Approximate values: calculated results with some random noise added.

The approximate HSE result for the E(4+/+) - E_VBM of a defect pair of a N atom occupying an O lattice site and a missing O atom (N_O–V_O) in c-indium oxide (remark: the host may rearrange around N_O–v_O(+4)) is 1.1 eV.
This section concerns an interstitial vanadium atom in silicon (Si), whose E(+/0) - E_VBM in approximate r²SCAN is 0.86 eV.
If you need the E(+/0) - E_VBM for a defect pair of a La atom occupying a Ca lattice site and the F self-interstitial (La_Ca–F_i) in calcium fluoride (CaF2) (Fm-3m, no. 225), approximate r²SCAN gives 0.53 eV.
For Cl on O's site next to interstitial H in β-Ga2O3 (C2/m), we find the approximate HSE E(2+/0) - E_VBM to be about 3.90 eV.
This section concerns a defect pair of a Ca atom occupying a Hf lattice site and an interstitial H atom (Ca_Hf–H_i) in baddeleyite-type hafnium oxide (remark: the host may rearrange around Ca_Hf–H_i(+2); the host may rearrange around Ca_Hf–H_i(+1)), whose E(2+/+) - E_VBM in approximate PBE0 is about 0.97 eV.
Our approximate HSE estimate of the E(2+/0) - E_VBM for a defect pair of a B atom occupying a Si lattice site and a B atom occupying a Si lattice site (B_Si–B_Si) in 4H-silicon carbide (remark: the host may rearrange around B_Si–B_Si(+2); at or just beyond a band edge in HSE06) is 0.28 eV.
Result for a defect pair of a Ga atom occupying an In lattice site and a Mo atom occupying an In lattice site (Ga_In–Mo_In) in bixbyite indium oxide (Ia-3, no. 206), approximate PBE0 level, E(3+/2+) - E_VBM: 2.27 eV.
For the E(5+/3+) - E_VBM of N on O's site next to P on Si's site in ZrSiO4 (I41/amd) (remark: N_O–P_Si(+5) may not be converged; the host may rearrange around N_O–P_Si(+3); the host may rearrange around N_O–P_Si(+5)), approximate r²SCAN yields about 0.30 eV.
Q: What is the approximate HSE E(4+/3+) - E_VBM for Cl on C's site next to vanadium (V, which isn't a vacancy) on Si's site in 4H-SiC (P63mc) (remark: Cl_C–vanadium_Si(+4) may not be converged; at or just beyond a band edge in HSE06)? A: 0.0 eV.
With approximate HSE, the E(2+/0) - E_VBM for a defect pair of a P atom occupying a Si lattice site and a Si-on-N antisite defect (P_Si–Si_N) in beta-silicon nitride (remark: P_Si–Si_N(+2) can rearrange into a lower defect; the host may rearrange around P_Si–Si_N(+2); P_Si–Si_N(0) can rearrange into a lower defect; P_Si–Si_N can rearrange into a lower defect) is about 1.62 eV.
Q: What is the approximate HSE E(2+/+) - E_VBM for a defect pair of a La atom occupying a Ca lattice site and a missing F atom (La_Ca–V_F) in calcium fluoride (CaF2) (Fm-3m, no. 225) (remark: La_Ca–v_F(+2) is lower with its parts further apart)? A: 6.57 eV.
